ML estimates for possibly hypothetical materials

crystal	method	remark	V$_{th}$ shift [V]
a-SiO$_2$/a-HfO$_2$ interface with La–Lu oxide interlayer (cation ratio 75:25)	ML-r2SCAN meta-GGA	a learned potential made the glass; this method failed a lab check; the HfO2 is largely crystalline	-0.544
a-SiO$_2$/a-HfO$_2$ interface with Nd–Ti oxide interlayer (cation ratio 75:25)	ML-r2SCAN meta-GGA	a learned potential made the glass; this method failed a lab check; the HfO2 is largely crystalline	-0.431
a-SiO$_2$/a-HfO$_2$ interface with Ba–La oxide interlayer (cation ratio 75:25)	ML-r2SCAN meta-GGA	a learned potential made the glass; this method failed a lab check; the HfO2 is largely crystalline	-1.213
a-SiO$_2$/a-HfO$_2$ interface with Al–Sc oxide interlayer (cation ratio 50:50)	ML-r2SCAN meta-GGA	a learned potential made the glass; this method failed a lab check; the HfO2 is largely crystalline	-0.018
a-SiO$_2$/a-HfO$_2$ interface with Li–Mg oxide interlayer (cation ratio 75:25)	ML-r2SCAN meta-GGA	a learned potential made the glass; this method failed a lab check; the HfO2 is largely crystalline	-0.750
a-SiO$_2$/a-HfO$_2$ interface with V–Gd oxide interlayer (cation ratio 75:25)	ML-r2SCAN meta-GGA	a learned potential made the glass; this method failed a lab check; the HfO2 is largely crystalline	-0.240
amorphous SiO2/HfO2 with an oxide layer of 75% Lu and 25% La	ML-r2SCAN meta-GGA	a learned potential made the glass; this method failed a lab check; the HfO2 is largely crystalline	-0.348
amorphous SiO2/HfO2 with an oxide layer of 50% Mo and 50% Lu	ML-r2SCAN meta-GGA	a learned potential made the glass; this method failed a lab check; the HfO2 is largely crystalline	-0.114
a-SiO$_2$/a-HfO$_2$ interface with Sm–Sc oxide interlayer (cation ratio 50:50)	ML-r2SCAN meta-GGA	a learned potential made the glass; this method failed a lab check; the HfO2 is largely crystalline	-0.330
a-SiO$_2$/a-HfO$_2$ interface with U–Sn oxide interlayer (cation ratio 75:25)	ML-r2SCAN meta-GGA	a learned potential made the glass; this method failed a lab check; the HfO2 is largely crystalline	-0.193
a-SiO$_2$/a-HfO$_2$ interface with Ti–Al oxide interlayer (cation ratio 75:25)	ML-r2SCAN meta-GGA	a learned potential made the glass; this method failed a lab check; the HfO2 is largely crystalline	0.006
a-SiO$_2$/a-HfO$_2$ interface with Mg–Al oxide interlayer (cation ratio 75:25)	ML-r2SCAN meta-GGA	a learned potential made the glass; this method failed a lab check; the HfO2 is largely crystalline	-0.254
a-SiO$_2$/a-HfO$_2$ interface with Al–Ag oxide interlayer (cation ratio 75:25)	ML-r2SCAN meta-GGA	a learned potential made the glass; this method failed a lab check; the HfO2 is largely crystalline	-0.351
a-SiO$_2$/a-HfO$_2$ interface with Lu–Sn oxide interlayer (cation ratio 75:25)	ML-r2SCAN meta-GGA	a learned potential made the glass; this method failed a lab check; the HfO2 is largely crystalline	-0.201
a-SiO$_2$/a-HfO$_2$ interface with In–Ti oxide interlayer (cation ratio 75:25)	ML-r2SCAN meta-GGA	a learned potential made the glass; this method failed a lab check; the HfO2 is largely crystalline	-0.111
a-SiO$_2$/a-HfO$_2$ interface with Te–Sr oxide interlayer (cation ratio 50:50)	ML-r2SCAN meta-GGA	a learned potential made the glass; this method failed a lab check; the HfO2 is largely crystalline	-0.917
amorphous SiO2/HfO2 with an oxide layer of 50% Sc and 50% Ga	ML-r2SCAN meta-GGA	a learned potential made the glass; this method failed a lab check; the HfO2 is largely crystalline	-0.032
amorphous SiO2/HfO2 with an oxide layer of 75% Mg and 25% Yb	ML-r2SCAN meta-GGA	a learned potential made the glass; this method failed a lab check; the HfO2 is largely crystalline	-0.333
a-SiO$_2$/a-HfO$_2$ interface with Tb–Na oxide interlayer (cation ratio 75:25)	ML-r2SCAN meta-GGA	a learned potential made the glass; this method failed a lab check; the HfO2 is largely crystalline	-0.822
amorphous SiO2/HfO2 with an oxide layer of 75% Al and 25% Hg	ML-r2SCAN meta-GGA	a learned potential made the glass; this method failed a lab check; the HfO2 is largely crystalline	-0.336
amorphous SiO2/HfO2 with an oxide layer of 75% In and 25% Ca	ML-r2SCAN meta-GGA	a learned potential made the glass; this method failed a lab check; the HfO2 is largely crystalline	-0.399
a-SiO$_2$/a-HfO$_2$ interface with Sr–Ba oxide interlayer (cation ratio 75:25)	ML-r2SCAN meta-GGA	a learned potential made the glass; this method failed a lab check; the HfO2 is largely crystalline	-1.231
amorphous SiO2/HfO2 with an oxide layer of 50% Ce and 50% La	ML-r2SCAN meta-GGA	a learned potential made the glass; this method failed a lab check; the HfO2 is largely crystalline	-0.541
amorphous SiO2/HfO2 with an oxide layer of 50% Ac and 50% Ca	ML-r2SCAN meta-GGA	a learned potential made the glass; this method failed a lab check; the HfO2 is largely crystalline	-0.766